Estimates, from a fitted model

# ML-estimated fundamental gap [eV]; ML-estimated bulk modulus B [GPa]; ML-estimated melting temperature [K]; ML-estimated formation energy [eV/atom]; ML-estimated thermal conductivity [W/(m K)]
Cs2NaFeBr6 (Fm-3m): 1.76 18.1 806 -1.6 0.75
ordered Cs0.5K0.5PSe4: 2.29 13.4 726 -0.56 0.67
Ag0.95Na0.05I: 2.58 24.7 698 -0.35 0.25
Ba2LaNbS6: 1.54 59 1695 -2.0 0.73
As8Se0.2S7.9: 2.28 11.2 589 -0.17 1.5
Sr2CaCrO6: 1.67 108 1865 -2.8 2.8
Br0.27Cs2I5.73Sn: 1.28 10.4 721 -1.1 0.38
Cd3Ag0.92Au0.08PS6: 2.50 47.0 1159 -0.55 0.75
Cd2SnSiP4: 1.85 77 1158 -0.24 5.0
Mn2Ti0.6Hf0.4S6 (P-3m1): 1.06 43.7 1215 -1.0 3.1
Cd3AsO4Br (P63mc): 3.14 66 1216 -1.3 1.6
La3AsO7: 4.68 115 2012 -3.2 2.0
CBr0.9Cl0.1N: 5.83 8.6 328 0.46 3.0
BaGaO2 (R-3m): 3.68 85 1694 -2.6 3.1
Cu0.5GePb1.75S3.9Se0.1: 1.55 38.8 1041 -0.50 0.57
BaLaO(PO4): 6.67 92 1940 -3.4 2.6